{"compound": "SrSe(100) [Fm-3m] grown on Te(10-10) [P3121]", "method": "ML-r2SCAN+rVV10 with HSE06 band edges", "conduction band offset of SrSe with respect to Te [eV]": 1.84}
{"compound": "MgPdPtAu", "space_group": "F-43m", "method": "ML-r²SCAN", "imaginary dielectric function ε2 (interband only) at 0.75 eV": 26.7}
{"compound": "Ti12Zn8Cr3Rh4Au15", "space_group": "P4/mmm", "method": "ML-r²SCAN", "plasmonic quality factor −ε1/ε2 at 633 nm": 0.11}
{"compound": "Ti4Ru2Zn5", "space_group": "P2/m", "method": "ML-r²SCAN", "magnetic transition temperature from mean-field theory (MFT) [K]": 164}
{"compound": "GaTeIr4Rh4", "space_group": "P4/mmm", "method": "ML-r²SCAN", "predicted band-gap energy (incl. SOC) [eV]": 0.00}
{"compound": "BaScAgGe", "space_group": "P4/nmm", "method": "ML-r²SCAN", "characteristic Debye temperature Θ [K]": 213}
{"compound": "Sr9Ca3Si5Bi", "space_group": "Immm", "method": "ML-r²SCAN", "single-crystal elastic constant C13 [GPa]": 18}
{"compound": "CsSb(PO4)2", "space_group": "P-3", "method": "ML-r2SCAN+U and HSE06", "optical refractive index": 1.604}